Surrogate-model predictions for possibly hypothetical materials.

ML-r2SCAN run on CaY5Th7Ge7Au7 in Cm finished: shear modulus = 38.0 GPa
ML-HSE06 run on Sr2CaMoO6 in I4/m finished: electronic permittivity = 4.06
ML-r2SCAN run on amorphous Zr55Hf26Ti19 oxide (remark: a learned potential made the glass) finished: static dielectric constant = 23.3
ML-r2SCAN+rVV10 run on SnAc2Te4 in P4/mmm finished: predicted band gap = 0.28 eV